Properties predicted by machine learning for known or invented materials:

Crystal  Space group  System  Functional  Remark  Result
β-Ga2O3/β-Al1.25Ga0.75O3 on β-Al1.5Ga0.5O3(010)  -  -  an ML model of a dielectric-dependent hybrid + SOC  this method failed a lab check  valence band offset (β-Ga2O3 relative to β-Al1.25Ga0.75O3) 0.09 eV
RbAgHfTe3  Cmcm  (112) surface  ML-r2SCAN  -  surface energy 0.27 J m-2
hexagonal LaAl3C3 (lanthanum aluminum carbide)  No. 194  (10-12) surface plane, from the bulk band edges  ML-HSE06  -  VBM depth below vacuum 3.79 eV
β-(Al0.375Ga0.625)2O3/β-Al0.5In0.25Ga1.25O3 (substrate: β-In0.5Ga1.5O3(−201))  -  -  an ML model of a dielectric-dependent hybrid + SOC  this method failed a lab check  conduction band offset (β-Al0.5In0.25Ga1.25O3 relative to β-Al0.75Ga1.25O3) -0.22 eV
SrSn0.25Ti0.75O3/potassium niobate (substrate: SrTiO3(001))  -  -  an ML model of a dielectric-dependent hybrid + SOC  this method failed a lab check  conduction band offset (KNbO3 relative to SrSn0.25Ti0.75O3) -0.81 eV
KNaSc2Te2Se2  C2/c  -  ML-HSE06  -  estimated band gap 1.56 eV
trigonal Ti2V4C5 (titanium vanadium carbide)  No. 151  -  ML-r2SCAN  -  unscreened plasma frequency 2.81 eV
monoclinic Ba4Ge5Si2  No. 10  neutral point defect Va_Ba, μ_Ba at the Ba-rich limit  ML-r2SCAN  -  E_form 2.84 eV
bismuth(0001) on an ErNiSb(110) substrate  -  -  ML-r2SCAN+rVV10 with HSE06 band edges  this method failed a lab check; 4f levels left out  Schottky barrier Φn 0.21 eV
rhombohedral YAgSeS  No. 166  -  ML-GW (G0W0 from HSE06)  -  estimated band gap 2.94 eV
YGaN2  Pmc21  Cr on Y's site  an ML model of the study of a defect (r2SCAN, against HSE06's band edges)  further charges may be stable  E_f(defect) at EF = (EV + EC)/2 for the most favorable chemical potentials 0.97 eV
monoclinic Ba3CuHfO6 (barium copper hafnium oxide)  No. 15  (11-1) surface plane, from the bulk band edges  ML-HSE06  -  VBM depth below vacuum 4.07 eV
monoclinic NaY3Te2Se3  No. 12  -  ML-r2SCAN+rVV10  without LO-TO splitting  maximum zone-center phonon frequency (no LO-TO splitting) 216 cm⁻¹
amorphous Zn65As22Si13 oxide  -  -  ML-r2SCAN+rVV10  a learned potential made the glass  density ρ 4.77 g cm⁻³
monoclinic Ca2ZnGa2P6S13  No. 14  -  ML-r2SCAN  -  directionally averaged lattice thermal conductivity κl at room temperature for a monoisotopic composition (Peierls–Boltzmann equation, r2SCAN) 0.82 W/m·K
orthorhombic In3Cu3Bi2Te2 (indium copper bismuth telluride)  No. 71  -  ML-r2SCAN+rVV10  -  estimated band gap 0.00 eV
triclinic RbTlAs8Br2O12  No. 2  -  ML-r2SCAN+rVV10  -  effective mass of electrons 1.73 m_e
orthorhombic intermetallic CaRhBi  No. 62  (301) surface plane  ML-r2SCAN+rVV10  -  vacuum work function 3.55 eV
a-Si0.46B0.29Na0.25O1.48  -  -  ML-r2SCAN+rVV10  a learned potential made the glass  elastic modulus 43.2 GPa
a-Ba0.35Sn0.16As0.29Se0.2  -  -  ML-r2SCAN+rVV10  a learned potential made the glass  density ρ 5.26 g cm⁻³
hexagonal Cr3AlC2 (chromium aluminum carbide)  No. 194  (0001) surface plane  ML-r2SCAN  -  surface energy 2.15 J m-2
NiTe5YAl  P4/mmm  (112) surface  ML-RPBE  -  RPBE adsorption energy of N 1.00 eV
Mg3AlZnSn3  P-6m2  (11-20) surface  ML-r2SCAN  -  vacuum work function 3.99 eV
cubic K3Zr6Ge2Bi8S20  No. 227  -  ML-r2SCAN  -  shear modulus 17.2 GPa
triclinic intermetallic Mg4In5Ga  No. 2  (10-1) surface plane  ML-r2SCAN  -  surface energy 0.53 J m-2
orthorhombic Ho3AsTeS  No. 44  -  ML-r2SCAN+rVV10  -  E_form -1.90 eV per atom
monoclinic In3BiSe6 (indium bismuth selenide)  No. 15  (010) surface plane  ML-r2SCAN  -  adsorption energy E_ads of O at the r2SCAN level 1.60 eV
Mn2CrY3(PO4)6  Pma2  -  ML-r2SCAN+U  -  bulk elastic modulus 98 GPa
trigonal TlIn5As6 (thallium indium arsenide)  No. 157  (11-20) surface plane  ML-r2SCAN+rVV10  -  surface energy 0.61 J m-2
amorphous Au57Ta39P4  -  -  ML-r2SCAN  a learned potential made the glass  density ρ 15.90 g cm⁻³
BaRuWO6  P312  -  ML-HSE06  -  ε∞ 4.40
magnesium(0001) on a praseodymium nitride (100) substrate  -  -  ML-r2SCAN+rVV10  this method failed a lab check  work of separation 1.04 J m-2